- SiO2-GeO2 glass (molar ratio 62:38): ML-r²SCAN (remark: a learned potential made the glass) static dielectric constant 4.38